Rough figures, taken from calculations and perturbed at random

Compound, Symmetry, System, Method, Remark, Result
wurtzite AlN, P6₃mc, Ca_Al–Ga_Al center, approximate hybrid DFT (HSE06), -, (+/0) thermodynamic transition level above the valence band edge 0.5 eV
monoclinic HfO₂, P2₁/c, Lu_Hf–Sr_Hf center, approximate hybrid DFT (HSE06), the host may rearrange around Lu_Hf–Sr_Hf(+2); the host may rearrange around Lu_Hf–Sr_Hf(0), (2+/0) thermodynamic transition level above the valence band edge -0.37 eV
monoclinic InGaZnO₄, P2/m, "W_In–V_Zn center, ordered alloy", approximate hybrid DFT (HSE06), -, (+/0) thermodynamic transition level above the valence band edge 2.47 eV
α-Al₂O₃, R3̄c, Mg_Al–Mg_Al center, approximate hybrid DFT (HSE06), the host may rearrange around Mg_Al–Mg_Al(+2), (2+/+) thermodynamic transition level above the valence band edge -0.03 eV
diamond cubic Si, -, Sn_Si–Nᵢ center, approximate hybrid DFT (HSE06), -, (+/0) thermodynamic transition level above the valence band edge 0.52 eV
wurtzite BeO, P63mc, B on Be's site next to F on O's site, approximate hybrid DFT (HSE06), B_Be–F_O can rearrange into a lower defect, (2+/+) thermodynamic transition level above the valence band edge 6.35 eV
4H-SiC, -, Mg_Si–Sc_Si center, approximate hybrid DFT (HSE06), -, (2−/3−) thermodynamic transition level above the valence band edge 2.38 eV
monoclinic ordered Hf₀.₅Zr₀.₅O₂, Pc, "Al_Zr–Ga_Hf center, ordered alloy", approximate hybrid DFT (HSE06), the host may rearrange around Al_Zr–Ga_Hf(+1); the host may rearrange around Al_Zr–Ga_Hf(0), (+/0) thermodynamic transition level above the valence band edge 0.77 eV
2H-WSe2, P63/mmc, N on Se's site next to a vacancy of W, approximate hybrid DFT (HSE06), -, (−/2−) thermodynamic transition level above the valence band edge 0.86 eV
monoclinic ZrO₂, -, Y_Zr–Y_Zr center, approximate hybrid DFT (HSE06), the host may rearrange around Y_Zr–Y_Zr(+1), (+/0) thermodynamic transition level above the valence band edge 0.19 eV
α-quartz SiO₂, P3₂21, S_O–Zr_Si center, approximate hybrid DFT (HSE06), S_O–Zr_Si(+3) may not be converged; the host may rearrange around S_O–Zr_Si(+2), (3+/2+) thermodynamic transition level above the valence band edge 0.52 eV
BN, F-43m, Mg on B's site next to a vacancy of B, approximate hybrid DFT (HSE06), Mg_B–v_B(-4) may not be converged; Mg_B–v_B can rearrange into a lower defect, (3−/4−) thermodynamic transition level above the valence band edge 5.32 eV